A fitted model's guesses for materials that may not exist (not first-principles results)

Calculations on NiSiF6 (space group P-1) with ML-r2SCAN+rVV10 yield an elastic constant (C44) of 59 GPa.
With ML-r2SCAN+rVV10, we obtain for Sc9Bi3Te4S2 (space group R-3m) an elastic constant (C44) of 51 GPa.